Estimated by a model fitted to DFT

Calculations on a complex of Ge substituting for Zr and Cr at an interstitial site at nearest-neighbour separation in monoclinic ZrO2 with ML-estimated HSE06 yield a binding energy (positive if they attract) (Ge_Zr(-2) + Cr_i(+1) → Ge_Zr–Cr_i(-1)) of 1.23 eV.

With ML-predicted HSE06, we obtain for Ga on Al's site next to interstitial Cl in θ-Al2O3 a binding energy at E_F = the valence band's top of 0.1 eV.

Calculations on a Ga atom at an interstitial site paired with an extra, interstitial Li atom in β-Ga2O3 with ML-estimated HSE06 yield a binding energy for all-neutral constituents of -0.02 eV.

Calculations on a single P atom replacing C directly beside N occupying one C site in 3C-SiC with estimated HSE06 yield a binding energy (positive if they attract) (N_C(+1) + P_C(+1) → N_C–P_C(+2)) of -0.44 eV.

Calculations on a vacancy of Zn next to interstitial vanadium (V, which isn't a vacancy) in wurtzite ZnO in P63mc with ML-estimated HSE yield an Eb (isolated defects minus complex) for (V_Zn-vanadium_i) (q = +2) formed from V_Zn (q = -1) + vanadium_i (q = +3) of 4.15 eV.

With estimated HSE06, we obtain for a single B atom replacing Hf paired with the Zr_Hf substitutional defect at nearest-neighbour distance in monoclinic HfO2 in P21/c a fixed-charge binding energy for B_Hf(+1) + Zr_Hf(0) → B_Hf–Zr_Hf(+1) of 0.08 eV.

Calculations on a complex of the O-on-N substitution and O substituting for Si at nearest-neighbour separation in orthorhombic Si2N2O with estimated HSE06 yield a fixed-charge binding energy for O_N(-1) + O_Si(-2) → O_N–O_Si(-3) of 3.89 eV.

With ML-HSE06, we obtain for a nearest-neighbor pair of a P_Ti substitution and lanthanum on the titanium site in rutile TiO2 in P42/mnm a binding energy of the pair in charge state +2 of 0.52 eV.

With ML-predicted HSE06, we obtain for Fe on the Ga sublattice with Nb occupying one Ga site as its nearest neighbour in zinc-blende GaSb a E_B (neutral) of 0.05 eV.

With surrogate HSE06, we obtain for substitutional Fe on the Ge sublattice paired with Sr replacing a Ge atom in rutile GeO2 a binding energy (positive if they attract) (Fe_Ge(0) + Sr_Ge(-1) → Fe_Ge–Sr_Ge(-1)) of 1.01 eV.

Calculations on S substituting for O as a nearest neighbour of the P_Si substitutional defect in α-quartz SiO2 with surrogate HSE06 yield a binding energy, neutral complex from neutral partners of 0.74 eV.

With ML-predicted HSE06, we obtain for the Mg_In-V_In complex in CuAu-type InGaAs2 (an ordered alloy) a binding energy at E_F = the conduction band's bottom of -0.3 eV.

Calculations on P substituting for N adjacent to the La_Ga substitutional defect in wurtzite GaN in P63mc with ML-estimated HSE06 yield a binding energy (positive if they attract) (La_Ga(+1) + P_N(+1) + 2 h⁺ → La_Ga–P_N(+4)) of 0.77 eV.

With ML-estimated HSE06, we obtain for a nearest-neighbor pair of a Mg_Ge substitution and C replacing a Ge atom in germanium a binding energy (positive if they attract) (C_Ge(0) + Mg_Ge(-2) → C_Ge–Mg_Ge(-2)) of 0.76 eV.

Calculations on the nearest-neighbour configuration of a single Cd atom replacing La and W at a site normally held by La in rhombohedral LaAlO3 with estimated HSE06 yield a binding energy for E_F pinned at the conduction band's bottom of 0 eV.

With ML-estimated HSE06, we obtain for a nearest-neighbor pair of a F atom at an interstitial site and C replacing an As atom in zinc-blende GaAs a binding energy (positive if they attract) (C_As(-1) + F_i(-1) → C_As–F_i(-2)) of -0.27 eV.